{"compound": "tetragonal Cu₂ZnGeTe₄", "space_group": "I4̄2m, tetragonal", "method": "ML-r2SCAN+rVV10", "shear modulus of elasticity [GPa]": 25.8}
{"compound": "Zr3In on H-terminated diamond(110)", "method": "ML-r2SCAN with HSE06 band edges", "remark": "this method failed a lab check", "n-type Schottky barrier [eV]": 4.84}
{"compound": "interface of In₀.₄₃₇₅Al₀.₁₈₇₅Ga₀.₃₇₅As with AlAsSb (Sb content 25%) on InP(001)", "method": "ML-HSE06 + SOC", "remark": "this method failed a lab check", "hole barrier from In₀.₄₃₇₅Al₀.₁₈₇₅Ga₀.₃₇₅As into AlAs₀.₇₅Sb₀.₂₅ [eV]": 0.08}
{"compound": "YScAg2Se4", "space_group": "Fdd2", "system": "(001) surface, from the bulk band edges", "method": "ML-DFT-r2SCAN", "IP [eV]": 5.37}
{"compound": "LiC(101) [Immm] on NiSi(001) [Pnma]", "method": "ML-r2SCAN+rVV10", "remark": "this method failed a lab check", "interfacial work of separation [J/m2]": 1.39}
{"compound": "orthorhombic CaAg₂In₅", "space_group": "Immm, orthorhombic", "method": "ML-DFT-r2SCAN", "shear modulus of elasticity [GPa]": 17.4}
{"compound": "interface of SrZr₀.₇₅Sn₀.₂₅O₃ with CaZrO₃ on SrZr₀.₇₅Sn₀.₂₅O₃(001)", "method": "an ML model of a dielectric-dependent hybrid + SOC", "remark": "this method failed a lab check", "hole barrier from SrZr₀.₇₅Sn₀.₂₅O₃ into CaZrO₃ [eV]": -0.13}
{"compound": "tetragonal Ca₂Ta₅O₉", "space_group": "P4/mmm, tetragonal", "system": "(001) surface plane", "method": "ML-RPBE", "OH adsorption energy using the revised PBE functional of Hammer, Hansen and Nørskov [eV]": -1.77}
{"compound": "interface of La₀.₅Bi₀.₅ScO₃ with PbTiO₃ on KNbO₃(001)", "method": "an ML model of a dielectric-dependent hybrid + SOC", "remark": "this method failed a lab check", "electron barrier from La₀.₅Bi₀.₅ScO₃ into PbTiO₃ [eV]": -1.25}
{"compound": "a-SrO–Ga₂O₃ (93 mol% SrO, 7 mol% Ga₂O₃)", "method": "ML-r2SCAN+rVV10", "remark": "a learned potential made the glass", "Young's modulus [GPa]": 55}
{"compound": "film of BaSi on CdTe(110)", "method": "ML-DFT-r2SCAN", "interfacial energy [J/m2]": -1.29}
{"compound": "triclinic Te₂As₃SeS₃N", "space_group": "P1̄, triclinic", "method": "ML-DFT-r2SCAN", "predicted VBM–CBM gap [eV]": 1.08}